Estimates, from a fitted model

# ML-estimated band gap [electronvolts]
MnW0.79Mo0.21O4 = 2.50
Cu1.8O0.1S0.9 = 2.09
Al2S2Se2Sr = 4.35
AlNaO4Pb = 2.85
F10LiSb3 = 5.20
Ba2PrNb0.25Sb0.75O6 = 3.71
InK3Sb4Zn3 = 0.66
Cd0.94Fe0.06O (space group No. 225) = 2.37